Estimates, from a fitted model

ML-estimated point of fusion [K]:
Mg3Sr4H14, 1100
intermetallic SrPb0.6In1.4, 990
KCI4, 520
Tb3Fe0.1Ga1.6S6.58O0.42, 1500
Br5F13Sr3, 600
gadolinium telluride Gd5Te3, 1900
lutetium silver telluride LuAgTe2, 1400
cesium yttrium bromide Cs3YBr6, 1100
AsRhSe4, 970
Mg2Se3Te3, 900
VRu2, 2000
samarium palladium chloride SmPd2Cl7, 700
cesium iron hydride CsFeH3, 740
intermetallic MnCo, 1800
intermetallic Ca2Al17, 1000
BeMoO6Te, 1000
cesium pertechnetate (CsTcO4), 820
copper antimonide CuSb2, 760
molybdenum monocarbide (MoC), 2900
rubidium osmium chloride Rb2OsCl6, 750
CuBi(SbSe3)2, 840
rubidium aluminum sulfide RbAlS2, 1300
F5Sb, 370
AsCNaS, 660
Rb2LaBr5 (Pnma), 900
Al4SnSe7 (Pc), 1300
intermetallic Cd4Ni3, 1000
gold germanide AuGe2, 760
cadmium manganese molybdenum selenide Cd0.004Mn0.016MoSe2, 1500
intermetallic Ru0.14Rh0.86, 2100
zirconium zinc molybdenum oxide ZrZn2Mo4O14, 1400
F4H3Na, 330